Estimates, from a fitted model

Columns: ML-estimated bulk modulus B [GPa]; ML-estimated θ_D [K]; ML-estimated highest Raman-active frequency [wavenumbers]; ML-estimated Hill shear modulus [GPa]; ML-estimated atomic volume Ω [Å^3]
orthorhombic Al2H0.408Si0.935O5.2F0.8 (Pnma) 160 811 1544 100 9.49
Y2CrCo0.8Ni0.2O6 180 485 664 75 11.10
CsDyO2 90 299 470 46 18.56
orthorhombic As1.2P0.8O5 (P212121) 110 585 1159 72 11.30
Zr2.86N3.3O0.7 220 560 720 120 11.63
Zn4Ta2O9 150 390 811 55 11.49
WSe1.52Te0.48 50 213 303 34 21.5
Ir2Mg3O9Y 170 472 734 69 10.85
ZnFe2Bi2Sb2As2 78 238 266 41 21.3
LaFeAsO0.97F0.03 90 317 447 45 17.72
Nd(AlO2)3 (C2) 150 600 878 80 11.21
K0.96Na0.04 3.5 92.5 142 1.0 72.8
K4Y2Cr3O3F13 67 412 666 38 14.43
Mg3Fe2Sn3O12 160 561 732 77 11.21
CsAl0.6Fe0.4Si2S6 28 253 648 14 25.0
Li8Ga2O7 80 644 718 52 9.69